Estimates for ideal, clean interfaces

Crystal, Method, Remark, Work of separation [J/m²]
Fm-3m Co(110) with a Pnma Co2Si(101) overlayer, ML-estimated r2SCAN+rVV10, -, 4.5
I4/mcm Cr5B3(101) with a P63/mmc Dy(0001) overlayer, ML-estimated r2SCAN+rVV10, -, 4.33
I4/m Zr5Te4(100) with a P42/mnm TaO2(110) overlayer, ML-estimated r2SCAN+rVV10, -, 0.58
Fm-3m Pd(110) on P63/mmc SrAgP(10-12), ML-estimated r2SCAN+rVV10, this method failed a lab check: work of separation, 2.66
Pm-3m YPd3(111) on Fm-3m InTe(111), ML-estimated r2SCAN+rVV10, -, 2.06
C2/c SrAl4O7(100) with a Pm-3m VIr3(111) overlayer, ML-estimated r2SCAN+rVV10, this method failed a lab check: work of separation, 1.3
Pnnm RuSb2(010) with an I41/amd Mo2N(100) overlayer, ML-estimated r2SCAN+rVV10, this method failed a lab check: work of separation, 1.95
Im-3m Ta(110) with a Pm-3m YbPd(110) overlayer, ML-estimated r2SCAN+rVV10, -, 3.39
R-3m SrZrN2(10-14) with a Pm-3m SrTl(110) overlayer, ML-estimated r2SCAN+rVV10, this method failed a lab check: work of separation, 0.86
P4/mmm TiAl(110) on Cmc21 SrBi2Ta2O9(100), ML-estimated r2SCAN+rVV10, this method failed a lab check: work of separation, 3.35
R3m InSe(0001) with a Fd-3m Si(110) overlayer, ML-estimated r2SCAN+rVV10, -, 0.56
I-42m Cu2HgSiTe4(001) with a P6/mmm VB2(10-12) overlayer, ML-estimated r2SCAN+rVV10, this method failed a lab check: work of separation, 2.1
P-3m1 HfSe2(0001) with a Cmcm FeAl6(001) overlayer, ML-estimated r2SCAN+rVV10, this method failed a lab check: work of separation, 0.68
I4/mcm Cr5B3(001) on I4/mmm Sr2ZnN2(001), ML-estimated r2SCAN+rVV10, this method failed a lab check: work of separation, 3.27
film of Sb(0001) on HfSi2(111) (C49 structure), ML-estimated r2SCAN+rVV10, "this method has passed no lab check, and failed one on pairs that react", 0.8
P4/mmm SrNb4O6(001) on F-43m GaAs(100), ML-estimated r2SCAN+rVV10, this method failed a lab check: work of separation, 1.42
P63/mmc MnAs(10-10) on P63/mmc NbSe2(0001), ML-estimated r2SCAN+rVV10, -, 0.46
Fm-3m TmN(100) with a P6/mmm BaAg5(10-10) overlayer, ML-estimated r2SCAN+rVV10, this method failed a lab check: work of separation, 1.01
P6/mmm ScB2(0001) with a Fd-3m ScNi2(111) overlayer, ML-estimated r2SCAN+rVV10, -, 5.38
P63/mmc Hf2S(10-10) with a P63/mmc PtSn(10-11) overlayer, ML-estimated r2SCAN+rVV10, -, 2.67
I4/mmm Sr3Ti2O7(001) with a Fm-3m Co2MnSi(110) overlayer, ML-estimated r2SCAN+rVV10, this method failed a lab check: work of separation, 0.88
Pa-3 MgSe2(100) with a F-43m InSb(100) overlayer, ML-estimated r2SCAN+rVV10, -, 0.64
film of Pt(111) on Si-terminated Mo3Si(110) (A15 structure), ML-estimated r2SCAN+rVV10, "this method has passed no lab check, and failed one on pairs that react", 4.63
Sr(111) on TiB(101) (FeB structure), ML-estimated r2SCAN+rVV10, "this method has passed no lab check, and failed one on pairs that react", 2.01
Pm-3m ZrRh3(100) with an I4/mcm Cr5B3(001) overlayer, ML-estimated r2SCAN+rVV10, -, 6.01
Fd-3m Fe3O4(100) with a P-6m2 MoC(10-10) overlayer, ML-estimated r2SCAN+rVV10, -, 3.64
Fd-3m LiGa(111) with a P4/mmm MnIr(112) overlayer, ML-estimated r2SCAN+rVV10, -, 2.73
P63/mmc MoS2(0001) with a P6/mmm YGa2(11-20) overlayer, ML-estimated r2SCAN+rVV10, this method failed a lab check: work of separation, 0.54
Fm-3m Pt(110) with an I-43d Cu15Si4(110) overlayer, ML-estimated r2SCAN+rVV10, -, 4.48
I-43d Y2C3(100) on Pm-3m ScF3(100), ML-estimated r2SCAN+rVV10, this method failed a lab check: work of separation, 1.62
R-3m KDyS2(10-14) with an I4/mmm Pt2Si(112) overlayer, ML-estimated r2SCAN+rVV10, this method failed a lab check: work of separation, 1.06
Fm-3m Na2O(111) with a P63/mmc WS2(0001) overlayer, ML-estimated r2SCAN+rVV10, -, 0.35